Estimated by a model fitted to DFT

With ML-predicted r2SCAN+rVV10, we obtain for half-Heusler NbFeSb(110) covered by cubic RuAl(110) (remark: this method failed a lab check: work of separation) a work of separation W_sep of 4.47 J/m².
With ML-predicted r2SCAN+rVV10, we obtain for cubic BaF₂(111) covered by cubic LuPd(110) (remark: this method failed a lab check: work of separation) a work of separation W_sep of 0.94 J/m².
With ML-predicted r2SCAN+rVV10, we obtain for wurtz-stannite Cu₂HgSiS₄(010) covered by hexagonal La(0001) (remark: this method failed a lab check: work of separation) a work of separation W_sep of 2.01 J/m².
With ML-predicted r2SCAN+rVV10, we obtain for cubic BaO(100) covered by ilmenite-type CaSnO₃(101̄4) a work of separation W_sep of 0.85 J/m².
With ML-predicted r2SCAN+rVV10, we obtain for C2/m TaAs2(20-1) on P-62m Pd2Si(10-10) a work of separation W_sep of 2.31 J/m².
With ML-predicted r2SCAN+rVV10, we obtain for cubic Si(100) covered by A15 Cr₃Si(100) (remark: this method failed a lab check: work of separation) a work of separation W_sep of 3.6 J/m².
Calculations on cubic Si(110) covered by monoclinic Ni₅Ge₃(100) with ML-predicted r2SCAN+rVV10 (remark: this method failed a lab check: work of separation) yield a work of separation W_sep of 3.25 J/m².
Calculations on hexagonal Tb(101̄0) covered by tetragonal Ba₂Nb₅O₉(001) with ML-predicted r2SCAN+rVV10 yield a work of separation W_sep of 2.46 J/m².